ML-HSE06 gives a Sn atom occupying a Ge lattice site (SnGe) in TcAlGe (I4mm) (remark: further charges may be stable) a (0/-1) thermodynamic transition level above the valence band edge of 0.95 eV. ML-HSE06 predicts that a N atom occupying an O lattice site (NO) in BaMg$_2$GaO$_4$F (I4/mcm) (remark: further charges may be stable) has a (0/-1) thermodynamic transition level above the valence band edge of 2.65 eV. ML-r2SCAN with HSE06 band edges gives a Li atom occupying a Sr lattice site (LiSr) in SrCuScSe$_2$S (Cmcm) (remark: further charges may be stable) a (0/-1) thermodynamic transition level above the valence band edge of 0.01 eV. ML-DD-RSH-CAM predicts that a Si atom occupying a B lattice site (SiB) in BiBO (P2$_1$/c) (remark: further charges may be stable) has a (0/-1) thermodynamic transition level above the valence band edge of 5.56 eV. ML-HSE06 predicts that a Mg atom occupying a Ga lattice site (MgGa) in SrGa$_4$S$_7$ (Pmn2$_1$) (remark: further charges may be stable) has a (0/-1) thermodynamic transition level above the valence band edge of 0.75 eV. ML-r2SCAN with HSE06 band edges gives a Ru atom occupying a Hf lattice site (RuHf) in Hf$_3$SnO$_8$ (P2) (remark: further charges may be stable) a (0/-1) thermodynamic transition level above the valence band edge of 3.19 eV. ML-HSE06 predicts that Al on Ti's site in Ba2TiO4 (P21/c) (remark: further charges may be stable) has a (0/-1) thermodynamic transition level above the valence band edge of 1.18 eV. ML-r2SCAN with HSE06 band edges gives a Mg atom occupying an Al lattice site (MgAl) in ordered Ga$_{0.75}$Al$_{0.25}$N (Cm) (remark: further charges may be stable) a (0/-1) thermodynamic transition level above the valence band edge of 0.50 eV.